Surrogate-model predictions

Compound	Functional	Remark	Ideal work of separation [J/m²]
film of Mg(0001) on B-ended aluminium diboride-structured NbB$_{2}$(0001)	estimated r2SCAN+rVV10	this method has passed no lab check, and failed one on pairs that react	3.06
YCuS$_{2}$(100)/KSnAs(10$\bar{1}$0) interface	estimated r2SCAN+rVV10	-	0.68
TaB(111)/CdAs$_{2}$O$_{6}$(10$\bar{1}$2) interface	estimated r2SCAN+rVV10	this method failed a lab check: work of separation	2.68
Mo$_{3}$Te$_{4}$(10$\bar{1}$1)/SiO$_{2}$(001) [P4$_{1}$2$_{1}$2] interface	estimated r2SCAN+rVV10	this method failed a lab check: work of separation	0.93
P42/mnm TiO2(110) on P42/mnm ZnF2(100)	estimated r2SCAN+rVV10	-	0.99
Nb$_{2}$Se(001)/Nb$_{5}$Si$_{3}$(110) interface	estimated r2SCAN+rVV10	-	2.69
P63/mmc PtSb(10-11) on Fd-3m ScNi2(110)	estimated r2SCAN+rVV10	-	3.44
ThTe(110)/TiSb$_{2}$(110) interface	estimated r2SCAN+rVV10	-	1.54
Na(110)/RuIn$_{3}$(001) interface	estimated r2SCAN+rVV10	this method failed a lab check: work of separation	1.21
Nb$_{3}$S$_{4}$(10$\bar{1}$0)/Ti$_{9}$Se$_{2}$(010) interface	estimated r2SCAN+rVV10	-	1.76
Pd$_{4}$S(110)/Ta$_{2}$B(101) interface	estimated r2SCAN+rVV10	-	5.23
Zr$_{3}$Si(110)/Pt(110) interface	estimated r2SCAN+rVV10	-	6.15